# Machine-learning estimates for known or invented materials

Within ML-HSE06, Ag3 Cu12 Na1 O8 [R-3m, rhombohedral] is found to have an electronic contribution to the polarizability of 45.1 Å³ per formula unit.

TlBa4P3O [P42/m] was studied in ML-r2SCAN+rVV10 shifted to the HSE06 gap, where its refractive index along the c axis at 589 nm equals 3.32.

Within ML-r2SCAN+rVV10, Co2MnGa(111) (Fm-3m) on Cu(111) (Fm-3m) is found to have a contact potential V_c of -0.70 eV.

Within ML-r2SCAN+rVV10 with HSE06 band edges, YTaO4(001) (P2/c)/LuPO4(110) (I41/amd) is found to have a conduction band offset E_c(YTaO4) − E_c(LuPO4) of -2.14 eV.